Estimates for ideal, clean interfaces

Task: estimate the ML-r2SCAN+rVV10 result for a film of BiPO4(10-10) on TbAsO4(100).
Answer: work of separation 1.02 J/m²

Q: What does ML-r2SCAN+rVV10 give for a film of Hf3Te2(001) on Zr5Te4(110)?
A: The work of separation is 0.58 J/m².

Task: estimate the ML-r2SCAN+rVV10 result for Fm-3m CoSi2(111) on I4/mmm Mn2Au(103).
Answer: work of separation 2.79 J/m²

Task: estimate the ML-r2SCAN+rVV10 result for a film of Sr3BiN(110) on Te2O5(001).
Answer: work of separation 2.02 J/m²